Provenance: each value below was estimated by a machine-learned model emulating the named method, and none was calculated or measured. Some random noise has been added.

Evaluating the binding energy (positive if they attract) (between neutral defects) for the Ca-N pair (Ca_C–N_i) in C (#227) with ML-estimated hybrid DFT (HSE06) gives 3.1 eV.
For reference, the ML-estimated DFT (r2SCAN) interfacial work of separation for an overlayer of Ir (111) on PtCoO2 (01-12) (delafossite structure) with F at 1/4 monolayer coverage at the buried interface (remark: not checked against measurements) is about 0.82 J m⁻².
The predicted binding energy of the complex for neutral defects (positive means attraction) for Ti on Ga's site next to Ti on In's site in InGaZnO4 (P2/m, an ordered alloy), using ML-estimated hybrid DFT (HSE06), is 0.6 eV.
The table lists the ML-estimated DFT (r2SCAN) interfacial work of separation for Al3Sc (111) bonded to VSi-terminated V3Si (001) (A15 structure) with 11.5 F atoms per square nanometre in between (remark: not checked against measurements) as 0.9 J m⁻².
The short answer is that the ML-estimated DFT (r2SCAN) relaxed separation work (lower of the values for leaving the impurity on the film or on the substrate) for an overlayer of Cu (111) on Ti-terminated Ti2SC (0001) (211 MAX structure) with C at 6.5 atoms per nm² at the buried interface (remark: not checked against measurements) is about 3.0 J m⁻².
For a system consisting of Fe on Ge's site next to Fe on Ge's site in diamond-cubic Ge (Fd-3m), the ML-estimated hybrid DFT (HSE06) E$_{bind}$ (positive means attraction) for neutral pair from neutral constituents is 1.24 eV.
We consider the Au (001)/MgO (001) (rock salt structure) stack with 0.70 ML of C between the layers (remark: this method failed a lab check: a work of adhesion's change between two substrates), for which the ML-estimated r2SCAN+rVV10 impurity-modified work of separation is 0.2 J m⁻².
As for Pb (111) in contact with Nb-terminated NbB2 (0001) (aluminium diboride structure) across an interface containing S at a dose of 8.0e14 cm^-2 (remark: not checked against measurements), the relaxed work of separation (cost per unit area of detaching the film, with the impurity on the more favourable face) with ML-estimated DFT (r2SCAN) comes out at about 0.2 J m⁻².
The ML-estimated DFT (r2SCAN) segregation energy for the Pt interstitial at the plane of contact between Y2In and SiGe (100) (remark: an idealized interface) is -3.3 eV.
For the Zn_i defect bound to the vacancy-centred Se3V cluster in germanium, the ML-estimated hybrid DFT (HSE06) interstitial trapping energy (energy before capture minus energy after, neutral charge states throughout) is about 2.33 eV.
Note on an extra Ti atom between lattice sites bound to the vacancy-centred SV cluster in α-germanium (remark: all defects neutral): interstitial trapping energy with ML-estimated hybrid DFT (HSE06) is 3.0 eV.
Note that the ML-estimated hybrid DFT (HSE06) E_b for neutral pair from neutral constituents (energy cost of separating the pair) for a substitutional C impurity at the O site next to a substitutional C impurity at the Hf site in ZrHfO4 (Pc, #7, ordered alloy) is 1.7 eV.
The value we adopt for the ML-estimated hybrid DFT (HSE06) stepwise interstitial binding energy of an extra Zr atom between lattice sites trapped by a dopant-vacancy complex of composition Te3V in diamond cubic elemental silicon (remark: all defects neutral) is about 1.47 eV.
The predicted E_bind for neutral pair from neutral constituents (energy released on pairing) for Se on the Ge site neighboring B on the Si site in zincblende SiGe (F-43m, No. 216, ordered mixed crystal), using ML-estimated hybrid DFT (HSE06), is 1.45 eV.
